## tetragonal Zr<sub>5</sub>ZnSb<sub>2</sub> (I4/mcm)
ML-r²SCAN+rVV10 results
bulk modulus: 121 GPa

## trigonal Ni<sub>3</sub>GeIr<sub>2</sub>F<sub>18</sub> (P3m1)
ML-HSE results
electronic permittivity: 2.58

## Pm-3m TlCl(110) on Ibam Ba2ZnAs2(010)
ML-r²SCAN+rVV10 with HSE06 band edges results
valence offset (film less substrate): -2.02 eV

## Nb<sub>3</sub>Sn(100)/TlSbTe<sub>2</sub>(0001) interface, fit 2
ML-r²SCAN+rVV10 results
remark: this method failed a lab check
work of separation: 1.81 J/m²

## rhombohedral Li<sub>2</sub>HfWO<sub>6</sub> (R3)
ML-r²SCAN results
shear modulus: 79 GPa

## two-layer CaI<sub>2</sub>
ML-r²SCAN+rVV10 results
remark: this method failed a lab check
work of separation: 0.163 J/m²

## Mg<sub>2</sub>GeO<sub>4</sub>(110)/GdGaO<sub>3</sub>(001) interface
ML-r²SCAN+rVV10 results
remark: this method failed a lab check
work of separation: 3.54 J/m²

## largely disordered HfNi on top of a-HfO<sub>2</sub>, with 2 interfacial O atoms per nm²
ML-r²SCAN results
remark: a learned potential made the glass
unrelaxed work of separation: 4.21 J/m²

## Hf10Ti3C3N6 (Cmmm)
ML-r²SCAN results
plasma frequency: 3.32 eV

## junction between In<sub>0.25</sub>Ga<sub>0.75</sub>N and Al<sub>0.375</sub>Ga<sub>0.625</sub>N, strained to AlN (0001)
ML-HSE06+SOC results
remark: this method failed a lab check
hole barrier from the first layer into the second: 0.68 eV

## monoclinic Zr<sub>6</sub>Ga<sub>2</sub>Ge<sub>4</sub>C<sub>3</sub> (C2/c), (001) surface
ML-r²SCAN results
work function: 4.84 eV

## P63/m Ti3Se4(10-10) on P63/mmc Ru(10-11)
ML-r²SCAN+rVV10 results
remark: this method failed a lab check
work of separation: 2.55 J/m²

## hexagonal Zr<sub>4</sub>C<sub>2</sub>SbSe (P-6m2), (10-12) surface
an ML model of the study of adsorption in HSE06+D4 (starting from r²SCAN's structures) results
adsorption energy of CO by HSE06+D4: -2.39 eV

## tetragonal Sr<sub>2</sub>NiRh<sub>4</sub>Sn<sub>3</sub> (P-4m2)
ML-r²SCAN results
formation energy: -0.53 eV per atom

## ML ZrNCl contacted by PtTe
ML-r²SCAN+rVV10 results
unrelaxed work of separation: 0.23 J/m²

## LaSe contact on N-terminated diamond(110)
ML-r²SCAN with HSE06 band edges results
remark: this method failed a lab check
electron barrier: 2.27 eV